# Machine-learning estimates for real and hypothetical materials (not simulated directly)

ML-DFT-HSE06 predicts that Fe on Al's site in GaAl2Te3 [C2/m] (remark: further charges may be stable) has a (0/1+) defect level above the top of the valence band of 0.01 eV.

ML-DFT-HSE06 predicts that a substitutional titanium impurity at the aluminum site (Ti_{Al}) in ordered Ga₁.₅Al₀.₅O₃ [R3̄] (remark: further charges may be stable) has a (0/1+) defect level above the top of the valence band of 3.99 eV.

ML-DFT-HSE06 gives antisite antimony on the tellurium sublattice (Sb_{Te}) in BiSbTe₃ [R3m] (remark: further charges may be stable) a (0/1+) defect level above the top of the valence band of 0.04 eV.

ML-DFT-HSE06 gives a substitutional fluorine impurity at the selenium site (F_{Se}) in RbBSe₃ [P2₁/c] (remark: further charges may be stable) a (0/1+) defect level above the top of the valence band of 0.89 eV.

ML-DD-RSH-CAM predicts that a phosphorus vacancy (V_{P}) in ordered Ga₀.₂₅Al₀.₇₅P [R3m] (remark: further charges may be stable) has a (0/1+) defect level above the top of the valence band of 1.62 eV.

ML-r2SCAN with HSE06 band edges predicts that a substitutional antimony impurity at the germanium site (Sb_{Ge}) in Ag₂MgGeO₄ [I4̄] (remark: further charges may be stable) has a (0/1+) defect level above the top of the valence band of 1.89 eV.

ML-DFT-HSE06 predicts that interstitial O in MnWO4 [P2/c] (remark: further charges may be stable) has a (0/1+) defect level above the top of the valence band of 0.63 eV.

ML-DFT-HSE06 gives a substitutional fluorine impurity at the oxygen site (F_{O}) in LuTaO₄ [I4₁/a] (remark: further charges may be stable) a (0/1+) defect level above the top of the valence band of 4.76 eV.

ML-DFT-HSE06 predicts that interstitial phosphorus (Pᵢ) in Al₂P₄S₁₃ [P1̄] (remark: further charges may be stable) has a (0/1+) defect level above the top of the valence band of 1.46 eV.

ML-r2SCAN with HSE06 band edges gives a sulfur vacancy (V_{S}) in RaSr₇Mg₈S₁₆ [P1] (remark: further charges may be stable) a (0/1+) defect level above the top of the valence band of 2.63 eV.

ML-DFT-HSE06 gives a substitutional fluorine impurity at the oxygen site (F_{O}) in Na₃AgO₂ [Ibam] (remark: further charges may be stable) a (0/1+) defect level above the top of the valence band of 1.75 eV.

ML-r2SCAN with HSE06 band edges predicts that interstitial oxygen (Oᵢ) in NiTi₂O₅ [Cmcm] (remark: further charges may be stable) has a (0/1+) defect level above the top of the valence band of 0.97 eV.

ML-DFT-HSE06 gives a substitutional carbon impurity at the selenium site (C_{Se}) in ScSe₂ [C2/m] (remark: further charges may be stable) a (0/1+) defect level above the top of the valence band of 0.35 eV.

ML-r2SCAN with HSE06 band edges predicts that a substitutional vanadium impurity at the silicon site in SiC [P3m1] (remark: further charges may be stable) has a (0/1+) defect level above the top of the valence band of 1.47 eV.

ML-DFT-HSE06 gives a substitutional chromium impurity at the hafnium site (Cr_{Hf}) in Hf₃GeO₈ [P4̄3m] (remark: further charges may be stable) a (0/1+) defect level above the top of the valence band of 1.07 eV.

ML-r2SCAN with HSE06 band edges gives a substitutional lanthanum impurity at the hafnium site (La_{Hf}) in Nd₂HfS₅ [Pnma] (remark: further charges may be stable; 4f levels left out) a (0/1+) defect level above the top of the valence band of 0.09 eV.

ML-r2SCAN with HSE06 band edges predicts that a substitutional sulfur impurity at the nitrogen site (S_{N}) in ordered In₀.₁₂₅Al₀.₈₇₅N [Cm] (remark: further charges may be stable) has a (0/1+) defect level above the top of the valence band of 4.31 eV.

ML-DFT-HSE06 predicts that Al on Zn's site in ZnMg2S3 [Cc] (remark: further charges may be stable) has a (0/1+) defect level above the top of the valence band of 4.01 eV.

ML-r2SCAN with HSE06 band edges gives interstitial oxygen (Oᵢ) in Mg₄Si₂O₇F₂ [P2₁/c] (remark: further charges may be stable) a (0/1+) defect level above the top of the valence band of 1.02 eV.

ML-r2SCAN with HSE06 band edges predicts that antisite carbon on the beryllium sublattice (C_{Be}) in BeCO₃ [R3̄c] (remark: further charges may be stable) has a (0/1+) defect level above the top of the valence band of 3.33 eV.

ML-r2SCAN+rVV10 with HSE06 band edges gives a substitutional copper impurity at the magnesium site (Cu_{Mg}) in MgCd₂ZnTe₄ [I4̄] (remark: further charges may be stable) a (0/1+) defect level above the top of the valence band of 0.08 eV.

ML-DFT-HSE06 predicts that interstitial arsenic (Asᵢ) in InLaAs₂ [I4̄2d] (remark: further charges may be stable) has a (0/1+) defect level above the top of the valence band of 0.42 eV.

ML-DFT-HSE06 gives Ca on Li's site in Li2CaSnSe4 [I-4] (remark: further charges may be stable) a (0/1+) defect level above the top of the valence band of 2.55 eV.

ML-DFT-HSE06 predicts that a substitutional niobium impurity at the silicon site (Nb_{Si}) in Ca₂SiAs₄CO₁₆ [P4̄3m] (remark: further charges may be stable) has a (0/1+) defect level above the top of the valence band of 3.45 eV.